Estimates, from a fitted model

For each compound: ML-estimated thermal conductivity κ [W/(m K)]; ML-estimated bulk modulus [GPa]
Y2Os4O11 (yttrium osmium oxide), 6.8 184
La3MnCo21Bi8, 5.8 112
Co0.33Al2.67O4 (cobalt aluminum oxide) (Fd-3m, No. 227), 8.3 230
GaS2, 4.11 30.2
Ni-In compound NiIn3, 28.1 77
CaTm2O4 (calcium thulium oxide), 2.30 124
Ni0.64Rh0.36Si (nickel rhodium silicide), 21.6 179
Cd1.15In1.564Fe0.136Sn0.15O4, 4.70 160
WNiB2O6, 9.3 175
Ba0.8Ca3.2GdB3O10 (Cm, No. 8), 1.80 104
CaTeSb, 1.80 37.9
Sr1.995Nb2Nd0.005O7 (Cmc21), 1.28 108
CsZnF3 (Pm-3m), 2.85 67
Sr2CrCdSb4 (strontium chromium cadmium antimonide), 1.65 45.6
SrLa2Sm6Te4S9, 1.03 61
BiAgTeO, 0.61 67